{"compound": "amorphous Ti57Zr34Nb9 oxide", "method": "ML-r2SCAN+rVV10", "remark": "a learned potential made the glass", "Young modulus [GPa]": 125}
{"compound": "crystalline HfTiN2 in contact with a-ZrO2", "method": "ML-r²SCAN", "remark": "a learned potential made the glass; this method failed a lab check", "metal gate effective work function [eV]": 3.54}
{"compound": "cubic HfMo2(111) on a monoclinic Sc2Si2O7(110) substrate", "method": "ML-r2SCAN+rVV10", "remark": "this method failed a lab check", "ideal work of separation (W_sep) [J m-2]": 1.91}
{"compound": "lanthanum chromium nitride (La3CrN5)", "space_group": "I4/mcm, tetragonal", "method": "ML-HSE06", "predicted energy band gap [eV]": 1.29}
{"compound": "glassy tantalum-tellurium-selenium (20 at.% Ta, 22 at.% Te and 58 at.% Se)", "method": "ML-r²SCAN", "remark": "a learned potential made the glass", "εs": 17.9}
{"compound": "copper cadmium indium sulfide (CuCd2InS4)", "space_group": "I-42m, tetragonal", "method": "ML-r²SCAN", "optical dielectric constant calculated with r2SCAN": 7.10}
{"compound": "film of orthorhombic Zn2PN3(100) on rhombohedral MgCO3(10-14)", "method": "ML-r2SCAN+rVV10 with HSE06 band edges", "VBM of the film relative to the substrate [eV]": 2.74}
{"compound": "glassy Zr13.9Ta11Hf6.6O68.5", "method": "ML-r2SCAN with HSE06's shift", "remark": "a learned potential made the glass; this method failed a lab check", "predicted optical band gap (Tauc) [eV]": 4.85}
{"compound": "glassy In20.5W9.5Mg5.3O64.7", "method": "ML-r2SCAN with HSE06's shift", "remark": "a learned potential made the glass; this method failed a lab check", "predicted optical band gap (Tauc) [eV]": 3.68}
{"compound": "Zn8MgAs2Se6", "space_group": "Imm2, orthorhombic", "system": "(100) slab", "method": "ML-r²SCAN", "ionization energy [eV]": 5.64}
{"compound": "Ga2Si4Ge3S8", "space_group": "P-1, triclinic", "system": "(10-1) slab", "method": "ML-r²SCAN", "surface formation energy [J m-2]": 0.36}
{"compound": "rubidium plutonium chloride (Rb2PuCl5)", "space_group": "Pnma, orthorhombic", "system": "(101) slab, from the bulk band edges", "method": "ML-r2SCAN+rVV10", "ionization energy [eV]": 4.78}